Nb2Ge6SbSe18 (space group Immm) / ML-r2SCAN+rVV10 / shear modulus 17.4 GPa
Ti5O2 (space group C2/c) / ML-r²SCAN / shear modulus 92 GPa
HfTa3Co9SiOs (space group P4/nmm) / ML-r²SCAN / shear modulus 118 GPa
Hf6Ti2In3Sn5 (space group Pmmm) / ML-r²SCAN / shear modulus 62 GPa